Approximate values: calculated results with some random noise added.

Next is the complex formed by a gallium-for-aluminum substitution and a titanium-for-aluminum substitution in wurtzite AlN (P6$_3$mc, no. 186), where approximate hybrid DFT (HSE06) puts the (0/-) defect level below the bottom of the conduction band at about 1.15 eV.
As for the In$_{0.25}$Ga$_{0.75}$N/GaN(0001) heterojunction with an interfacial H interstitial (2.85 x 10^14 cm^-2), the interstitial site energy in the bulk-like region of In$_{0.25}$Ga$_{0.75}$N, referenced to the main interfacial site with approximate DFT (r2SCAN) comes out at about 0.1 eV.
The short answer is that the approximate dielectric-dependent hybrid with spin–orbit coupling conduction band lineup (β-Al$_{1.5}$In$_{0.25}$Ga$_{0.25}$O$_3$ measured from β-Al$_{1.25}$Ga$_{0.75}$O$_3$) for β-Al1.25Ga0.75O3/β-Al1.5In0.25Ga0.25O3 on β-Ga2O3(010) is about -0.04 eV.
For a system consisting of the complex formed by a vanadium-for-silicon substitution and fluorine at an interstitial site in 4H-SiC, the approximate DFT (r2SCAN) (2+/+) defect level above the top of the valence band is about 0.86 eV.
